# Approximate values from a learned model for known or invented materials (not calculations)

ML-DFT-r2SCAN predicts that hexagonal ScGa2 intermetallic (P63/mmc) has a reflectance (λ = 633 nm) of 57 %.

ML-r2SCAN+rVV10 gives monoclinic Sn6Te3Se2S (C2/m) a reflectance (λ = 633 nm) of 68 %.

ML-DFT-r2SCAN gives Sc3Pt3Al8 (C2/m) a reflectance (λ = 633 nm) of 56 %.

ML-DFT-r2SCAN predicts that orthorhombic W2NiPt3 intermetallic (Pmmm) has a reflectance (λ = 633 nm) of 60 %.